| Formula | Symmetry | Method | Direct absorption at 589 nm [per μm] |
|---|---|---|---|
| C12H8Br2O4S2 | P21, #4 | ML-r2SCAN shifted to the HSE06 gap | 0.0 |
| PtGeO4 | Im-3, #204 | ML-r2SCAN shifted to the HSE06 gap | 0.0 |
| La2NCl2F | Pmm2 | ML-r2SCAN shifted to the HSE06 gap | 0.0 |
| Ca4SnSe3S3 | Ima2, #46 | ML-r2SCAN+rVV10 shifted to the HSE06 gap | 0.0 |
| K3Rb4Nb3Tl2S12 | P21/c, #14 | ML-r2SCAN+rVV10 shifted to the HSE06 gap | 0.0 |
| Rb2MoBr5I | Fmm2, #42 | ML-r2SCAN+U+rVV10 shifted to the HSE06 gap | 9.3 |
| CuPd(HO3)4 | P-1, #2 | ML-r2SCAN+rVV10 shifted to the HSE06 gap | 0.0 |
| InCe2CuN4 | Cmcm, #63 | ML-r2SCAN shifted to the HSE06 gap | 10.8 |
| La2ScSe2Br2Cl3 | Pmn21, #31 | ML-r2SCAN+rVV10 shifted to the HSE06 gap | 0.0 |
| Sr3Ti2O7 | Cmcm | ML-r2SCAN shifted to the HSE06 gap | 0.0 |
| Sr3TiO6 | P1, #1 | ML-r2SCAN+U shifted to the HSE06 gap | 0.0 |
| Pb(BrO3)2 | P21, #4 | ML-r2SCAN+rVV10 shifted to the HSE06 gap | 0.0 |
| Ni3Ge2O5(OH)4 | P31m, #157 | ML-r2SCAN+U+rVV10 shifted to the HSE06 gap | 0.0 |
| LiHOTe | P4/nmm | ML-r2SCAN shifted to the HSE06 gap | 6.4 |
| SrP4O11 | P-1, #2 | ML-r2SCAN shifted to the HSE06 gap | 0.0 |
| RbNd2Ti2TaO10 | P4mm, #99 | ML-r2SCAN shifted to the HSE06 gap | 0.0 |
| Ba2AlN3 | Cmce, #64 | ML-r2SCAN shifted to the HSE06 gap | 0.2 |
| Li18H30Cl2O2As2PtS2 | P-1, #2 | ML-r2SCAN+rVV10 shifted to the HSE06 gap | 0.0 |
| Sr2BiPdO6 | C2/m, #12 | ML-r2SCAN shifted to the HSE06 gap | 11.5 |
| Cs2K2OI2 | I4/mmm, #139 | ML-r2SCAN+rVV10 shifted to the HSE06 gap | 0.0 |
| Ca3YAs3 | P213, #198 | ML-r2SCAN+rVV10 shifted to the HSE06 gap | 6.8 |
| Na2BiIO6 | P21/c | ML-r2SCAN shifted to the HSE06 gap with spin–orbit coupling | 0.0 |
| MgSb4Se7 | P-3m1, #164 | ML-r2SCAN+rVV10 shifted to the HSE06 gap | 42.0 |
| Rb2Te4S9 | I-42d, #122 | ML-r2SCAN shifted to the HSE06 gap | 0.0 |
| Ba2SrH6Cl12 | P-1 | ML-r2SCAN shifted to the HSE06 gap | 0.0 |
| Mg2UTePd2O12 | Cc | ML-r2SCAN shifted to the HSE06 gap | 0.0 |
| C8H14O10 | P-3 | ML-r2SCAN+rVV10 shifted to the HSE06 gap | 0.0 |
| C10H10N4O2S2 | P-1, #2 | ML-r2SCAN+rVV10 shifted to the HSE06 gap | 0.0 |
| C24H10Cr2F4O10P2 | P-1, #2 | ML-r2SCAN+rVV10 shifted to the HSE06 gap | 0.0 |
| Hf2Pt2GaBi | I-42d, #122 | ML-r2SCAN shifted to the HSE06 gap | 16.2 |
| Sr3TeO4Br2 | Amm2, #38 | ML-r2SCAN shifted to the HSE06 gap | 0.0 |
| Ba2SbCl7 | P21/c, #14 | ML-r2SCAN+rVV10 shifted to the HSE06 gap | 0.0 |